ML-r²SCAN predicts that rhombohedral K3(B12H12)Cl (R-3m) has a cohesive energy per atom of 4.28 eV/atom.